These calculated values have been blurred a little, so none is exact

{"compound": "hexagonal ZnO", "space_group": "P63mc", "system": "interstitial Pd (Pd_i) diffusion, wurtzite, singly positive, unpaired electrons: 1", "method": "approximate r2SCAN", "E_mig within the (0 0 1) plane [eV]": 0.86}